compound  method  remark  static dielectric constant
amorphous Zr61Al15Si14La10 oxynitride with 45% N  ML-DFT-r2SCAN  a learned potential made the glass  22.7
amorphous Sb12Ge5Se73Te10  ML-DFT-r2SCAN  a learned potential made the glass  15.7
a-Si0.52Al0.33B0.15O0.79N0.647  ML-DFT-r2SCAN  a learned potential made the glass  7.04
amorphous 78ZrO2-22MgO (mol%)  ML-DFT-r2SCAN  a learned potential made the glass  21.9
amorphous In79Sn21 oxide  ML-DFT-r2SCAN  a learned potential made the glass  16.0
a-Sb21As47S32  ML-DFT-r2SCAN  a learned potential made the glass  18.2
a-Ti24Si24Te46Se6  ML-DFT-r2SCAN  a learned potential made the glass  15.8
amorphous 94.2BaO-5.8Ta2O5 (mol%)  ML-DFT-r2SCAN  a learned potential made the glass  17.3